# Learned estimates of DFT results (not first-principles results)

1. Mg2AlSi2 (P-1): ML-r2SCAN color coordinate L* 80.5
2. Br2Nb2SeTe (#44): ML-r2SCAN energy offset between the first and second valence bands 0.195 eV
3. Co2Ti3B2O3 (I4/mmm): ML-r2SCAN imaginary part of the interband dielectric function at 2 eV 15.4
4. Eu5O7S6V3 (#59): ML-r2SCAN color coordinate L* 58.7
5. Sr2Co12Si7 (P-6): ML-r2SCAN DOS at EF 0.494 per eV per atom
6. RbHAl2P2O9 (P21/c): ML-r2SCAN energy offset between the first and second valence bands 0.000 eV
7. CaFeHg2O6 (#5): ML-r²SCAN+U and HSE06 lattice contribution to the static dielectric constant 7.1
8. C2/m Ni3Sn4(001) on Pnma BaSi2O5(100): ML-r²SCAN+rVV10 with HSE06 band edges (remark: this method failed a lab check) p-type SBH 4.20 eV
9. GaInMg3 (#221): ML-r2SCAN bare intraband plasma frequency ħω_p 7.23 eV
10. Al5BaSr2 (#194): ML-r2SCAN ε1 at 633 nm -0.1
11. NdO3PdRb (#12): ML-r²SCAN shifted to the HSE06 gap direct contribution to the absorption coefficient at 589 nm 0.0 per μm
12. AlNaO6Si2 (#15): ML-HSE06 birefringence 0.015
13. LaO4Sr (#38): ML-r²SCAN+rVV10 shifted to the HSE06 gap direct contribution to the absorption coefficient at 589 nm 0.1 per μm
14. As8Ni16Sb4Sn3Sr (#8): ML-r2SCAN estimated energy gap including spin-orbit interaction 0.00 eV
15. Ge5O15Y4 (#1): ML-r2SCAN longitudinal piezoelectric g constant maximised over direction 49 mV m/N
16. In8Rb6S12Sc3Se7Tl (#146): ML-r²SCAN+rVV10 shifted to the HSE06 gap Δn (long-wavelength limit) 0.050